Estimates, from a fitted model

# ML-estimated enthalpy of formation ΔH_f [eV/atom]
Ho₂SiF₂ | -2.8
Zn₃Ge₄ | 0.00
CeRuO₄ | -2.4
LiAgTe | -0.62
BiB | 0.45
TiFe2Ge (Fm-3m) | -0.46
HfK₃F₇ | -3.6
Li₃MoO₃N | -1.9
Ag₆S₂ | -0.05
Dy4GeO8 | -3.5
Pd₅As₂ | -0.41
Sm₂STe₂ | -1.9
RbCoSe₂ | -0.74
Rb18ZnSO13 | -1.5
InAg (#227) | -0.07
YbIr₅ | -0.28
Mo4Ta | -0.11
VCS₃ | -0.52
CrSiO₄ | -2.6
Al₁₇La₂ | -0.24
RbBrCl2O2 | -0.78
CaH₄CrO₆ | -1.7
InAl(LaO3)2 | -3.3
Sn₃V₅ (#65) | -0.18